The following values are all machine-learning estimates of the named functional's results, rather than calculations or measurements. Some random noise has been added.

With the ML-HSE06 functional, the binding energy (positive if they attract) (between neutral defects) for the complex formed by substitutional Li and substitutional Li (LiSi–LiSi) in silicon-I works out to 2.0 eV.
The E<sub>bind</sub> (neutral defects, > 0 is attractive) for interstitial Sc next to interstitial Ta in Si2N2O (Cmc21), according to ML-HSE06, is 1.51 eV.
When a Ti interstitial adjacent to a Cr-for-Zr substitution in ZrHfO4 (Pc, alloy with ordered site occupancy) is treated with ML-HSE06, the binding energy for neutral defects (positive means attraction) is 5.77 eV.
With the ML-r²SCAN functional, the segregation energy (final minus initial energy as the dopant leaves the semiconductor interior for the best interface site) for an extra S atom between lattice sites at an interface site in the TiRh3/silicon(001) stack (remark: an idealized interface) works out to -4.1 eV.
The best-site segregation energy for the Zn_Ge substitutional defect sitting between the beryllium film and the germanium(110) surface (remark: an idealized interface), according to ML-r²SCAN, is -0.9 eV.
According to ML-HSE06, the association energy (neutral defects, energy released on pairing) for the complex formed by Cr on a lattice site and Nb on a lattice site in Si equals 2.8 eV.
The entry for a Ni_Si-Ni_i pair in zinc-blende Si0.5Ge0.5 (an ordered alloy) records the ML-HSE06 binding energy Eb for neutral defects (positive if bound) as 1.44 eV.
For reference, the ML-r2SCAN+rVV10 relaxed work of separation (impurity left on the energetically preferred surface) for the indium(101)/molybdenum monocarbide (10-11) (tungsten carbide type) stack with N at a dose of 7.3e14 cm^-2 between the layers (remark: this method has passed no lab check, and failed one on pairs that react) is about 1.19 J/m².
